{"compound": "Ba10Gd3Y2Zr15O35", "space_group": "No. 47", "system": "(010)-oriented surface", "method": "ML-DFT-r2SCAN", "E_surf [J/m²]": 1.01}
{"compound": "Sr2Mo7Hf2In3C2O2N", "space_group": "No. 99", "system": "(001)-oriented surface", "method": "ML-DFT-r2SCAN", "E_surf [J/m²]": 0.52}
{"compound": "ordered Ba5Sr3Ca2In1.5Ga1.5", "space_group": "No. 12", "system": "(100)-oriented surface", "method": "ML-DFT-r2SCAN", "E_surf [J/m²]": 0.40}
{"compound": "Zr6Pd7Al16", "space_group": "No. 225", "system": "(111)-oriented surface", "method": "ML-DFT-PBEsol", "E_surf [J/m²]": 1.80}
{"compound": "SrMgPt2Zn2", "space_group": "P-3m1", "system": "(0001) surface", "method": "ML-DFT-r2SCAN", "E_surf [J/m²]": 1.00}
{"compound": "TlGeCl3", "space_group": "No. 160", "system": "(0001)-oriented surface", "method": "ML-r2SCAN+rVV10", "E_surf [J/m²]": 0.16}
{"compound": "Tl3Mg2PaSe6", "space_group": "No. 12", "system": "(100)-oriented surface", "method": "ML-r2SCAN+rVV10", "E_surf [J/m²]": 0.34}
{"compound": "Ta3O", "space_group": "No. 167", "system": "(01-18)-oriented surface", "method": "ML-DFT-r2SCAN", "E_surf [J/m²]": 2.18}